Approximate values from a learned model for real and hypothetical materials (not first-principles results).

According to ML-r2SCAN+rVV10, tetragonal SnO₂(110) deposited on tetragonal FeGa₃(001) has a shortest distance across of 1.88 Å.
According to ML-r2SCAN+rVV10, cubic K₂SnCl₆(100) deposited on body-centered cubic W(100), fit 3 has a shortest distance across of 2.50 Å.
According to ML-r2SCAN+rVV10, trigonal La₂O₂S(01-11) deposited on cubic K₂SiF₆(110) has a shortest distance across of 2.49 Å.
According to ML-r2SCAN+rVV10, P-3c1 Mg4Nb2O9(0001) on I4/mmm K2HgO2(101), fit 4 has a shortest distance across of 1.98 Å.
According to ML-r2SCAN+rVV10, P42/mnm CoF2(100) on Pmc21 AlGaN2(100) [wurtzite (11-20)] has a shortest distance across of 1.77 Å.
According to ML-r2SCAN+rVV10, hexagonal Re(0001) deposited on cubic ScPtSb(110) has a shortest distance across of 2.64 Å.
According to ML-r2SCAN+rVV10, F-43m YPtSb(110) on Cmcm SnSe(010) has a shortest distance across of 2.67 Å.
At the ML-r2SCAN+rVV10 level, tetragonal NbP(103) deposited on tetragonal Pd₄S(100) shows a shortest distance across of 2.23 Å.
At the ML-r2SCAN+rVV10 level, monoclinic HgCdO₂(100) deposited on cubic Ar(100) shows a shortest distance across of 3.37 Å.
According to ML-r2SCAN+rVV10, tetragonal Sn(100) deposited on cubic CoSi₂(110), fit 4 has a shortest distance across of 2.58 Å.
At the ML-r2SCAN+rVV10 level, orthorhombic Ca₃SiO(100) deposited on orthorhombic Ca₂Ge(100) shows a shortest distance across of 2.66 Å.
At the ML-r2SCAN+rVV10 level, Cmcm InI(001) on I4/mcm V5Si3(101) shows a shortest distance across of 2.64 Å.
At the ML-r2SCAN+rVV10 level, cubic AuZn(110) deposited on cubic TaN(100) shows a shortest distance across of 2.53 Å.
At the ML-r2SCAN+rVV10 level, tetragonal Pd₄Se(110) deposited on trigonal SiO₂(10-10) shows a shortest distance across of 2.04 Å.
At the ML-r2SCAN+rVV10 level, cubic Li₂S(111) deposited on cubic GaN(110) shows a shortest distance across of 1.94 Å.
According to ML-r2SCAN+rVV10, I4/mmm VNi3(001) on Cmcm KCuO2(010) has a shortest distance across of 1.98 Å.
According to ML-r2SCAN+rVV10, cubic MgAu(110) deposited on trigonal CaIr₂P₂(10-10) has a shortest distance across of 2.49 Å.
At the ML-r2SCAN+rVV10 level, hexagonal Hf₅Ge₃(10-10) deposited on hexagonal MoSe₂(0001) shows a shortest distance across of 2.65 Å.
According to ML-r2SCAN+rVV10, scheelite-type CaZnF₄(112) deposited on rhombohedral NaBiO₃(0001) has a shortest distance across of 2.10 Å.
According to ML-r2SCAN+rVV10, zircon-type YVO₄(100) deposited on monoclinic Al₂Ge₂O₇(11-1), fit 2 has a shortest distance across of 1.85 Å.
According to ML-r2SCAN+rVV10, orthorhombic Zn₂SnO₄(101) [spinel (111)] deposited on rhombohedral Y₆WO₁₂(11-20) has a shortest distance across of 1.89 Å.
At the ML-r2SCAN+rVV10 level, Cmcm YGe3(010) on P42/mnm IrO2(110) shows a shortest distance across of 2.13 Å.
According to ML-r2SCAN+rVV10, cubic LuPd(100) deposited on monoclinic AlWO₄(20-1) has a shortest distance across of 2.12 Å.
At the ML-r2SCAN+rVV10 level, cubic Ar(100) deposited on orthorhombic Ag₂GeS₃(010) shows a shortest distance across of 3.61 Å.